Within ML-r2SCAN with HSE06 band edges, a Sc-for-Cu substitution in AgCuCdSiSe4 (I-4) (growth conditions giving the lowest defect formation energy) (remark: further charges may be stable) is found to have a formation energy with Fermi level in mid gap of 1.83 eV.

A vacant O site in MgSeO4 (Cmcm) (growth conditions giving the lowest defect formation energy) was studied in ML-r2SCAN with HSE06 band edges (remark: further charges may be stable), where its formation energy with Fermi level in mid gap equals 1.01 eV.

Within ML-r2SCAN with HSE06 band edges, a vacant Sc site in praseodymium scandium oxide (Pr3ScO6) (R-3) (growth conditions giving the lowest defect formation energy) (remark: further charges may be stable) is found to have a formation energy with Fermi level in mid gap of 1.96 eV.

Within ML-r2SCAN+rVV10 with HSE06 band edges, a Te-on-Na antisite in antifluorite Na2Te (growth conditions giving the lowest defect formation energy) (remark: further charges may be stable) is found to have a formation energy with Fermi level in mid gap of 1.72 eV.

Within an ML model of the study of a defect (r2SCAN, against HSE06's band edges), an As-for-O substitution in magnesium tin oxide (MgSnO3) (R-3) (remark: further charges may be stable) is found to have a defect's formation energy in mid-gap, under the growth that favours it of 4.13 eV.

A Nb-on-Ta antisite in zinc tantalum niobium oxide (ZnTaNbO6) (P-31c) (growth conditions giving the lowest defect formation energy) was studied in ML-r2SCAN with HSE06 band edges (remark: further charges may be stable), where its formation energy with Fermi level in mid gap equals 0.34 eV.

As on O's site in Ca5Ga6O14 (Cmc21) (in the growth that favours it most) was studied in ML-r2SCAN with HSE06 band edges (remark: further charges may be stable), where its formation energy with Fermi level in mid gap equals 2.24 eV.

Within ML-r2SCAN+rVV10 with HSE06 band edges, a Li-for-Hg substitution in HgIn4P4S (R3m) (growth conditions giving the lowest defect formation energy) (remark: further charges may be stable) is found to have a formation energy with Fermi level in mid gap of 0.86 eV.

Within ML-r2SCAN with HSE06 band edges, a Sn-on-Mg antisite in magnesium tin arsenide (MgSnAs2) (I-42d) (growth conditions giving the lowest defect formation energy) (remark: further charges may be stable) is found to have a formation energy with Fermi level in mid gap of 0.39 eV.

A vacant Ag site in AgAl3As2Te2 (P-4m2) (growth conditions giving the lowest defect formation energy) was studied in ML-r2SCAN+rVV10 with HSE06 band edges (remark: further charges may be stable), where its formation energy with Fermi level in mid gap equals -0.36 eV.

An interstitial H atom in ordered AlSb0.25As0.75 (P-43m) (growth conditions giving the lowest defect formation energy) was studied in ML-r2SCAN+rVV10 with HSE06 band edges (remark: further charges may be stable), where its formation energy with Fermi level in mid gap equals 1.75 eV.

Within ML-r2SCAN with HSE06 band edges, a C-for-O substitution in strontium niobium oxide (SrNb2O4) (Pbcm) (growth conditions giving the lowest defect formation energy) (remark: further charges may be stable) is found to have a formation energy with Fermi level in mid gap of 2.08 eV.

A vacant P site in cesium phosphide (Cs3P7) (Cm) (growth conditions giving the lowest defect formation energy) was studied in ML-r2SCAN with HSE06 band edges (remark: further charges may be stable), where its formation energy with Fermi level in mid gap equals 1.28 eV.

Within an ML model of the study of a defect (r2SCAN, against HSE06's band edges), a S-for-Cl substitution in Y2NHCl2 (Ibam) (remark: further charges may be stable) is found to have a defect's formation energy in mid-gap, under the growth that favours it of 1.13 eV.

Within an ML model of the study of a defect (r2SCAN, against HSE06's band edges), a P-for-S substitution in copper zinc aluminum sulfide (CuZn2AlS4) (Pmn21) (remark: further charges may be stable) is found to have a defect's formation energy in mid-gap, under the growth that favours it of 0.71 eV.

Within ML-r2SCAN with HSE06 band edges, a vacant Er site in ErMoO4I (C2/m) (growth conditions giving the lowest defect formation energy) (remark: further charges may be stable) is found to have a formation energy with Fermi level in mid gap of 3.40 eV.

Within an ML model of the study of a defect (r2SCAN+rVV10, against HSE06's band edges), a F-for-Se substitution in tungsten selenide (WSe2) (P63/mmc) (remark: further charges may be stable) is found to have a defect's formation energy in mid-gap, under the growth that favours it of 1.92 eV.

Within an ML model of the study of a defect (r2SCAN+rVV10, against HSE06's band edges), an interstitial Na atom in In5SnSb3Te (P1) (remark: further charges may be stable) is found to have a defect's formation energy in mid-gap, under the growth that favours it of 0.37 eV.

In on Cd's site in AgCd2InS4 (I-42m) (in the growth that favours it most) was studied in ML-r2SCAN with HSE06 band edges (remark: further charges may be stable), where its formation energy with Fermi level in mid gap equals -0.12 eV.

A vacant Ge site in Ge3O3N2 (Cm) (growth conditions giving the lowest defect formation energy) was studied in ML-r2SCAN with HSE06 band edges (remark: further charges may be stable), where its formation energy with Fermi level in mid gap equals 7.28 eV.

A vacant Te site in cadmium beryllium telluride (CdBeTe2) (Cmc21) (growth conditions giving the lowest defect formation energy) was studied in ML-r2SCAN+rVV10 with HSE06 band edges (remark: further charges may be stable), where its formation energy with Fermi level in mid gap equals 1.76 eV.

Within ML-r2SCAN with HSE06 band edges, a vacant Ga site in ZnGa2GeAs4 (I-42m) (growth conditions giving the lowest defect formation energy) (remark: further charges may be stable) is found to have a formation energy with Fermi level in mid gap of 2.13 eV.

Ag vacancy in Dy3AgGeS7 (P63) (in the growth that favours it most) was studied in ML-r2SCAN with HSE06 band edges (remark: further charges may be stable), where its formation energy with Fermi level in mid gap equals 0.09 eV.

A F-for-O substitution in In2MoO4(TeO3)2 (P21/c) (growth conditions giving the lowest defect formation energy) was studied in ML-r2SCAN+rVV10 with HSE06 band edges (remark: further charges may be stable), where its formation energy with Fermi level in mid gap equals 0.02 eV.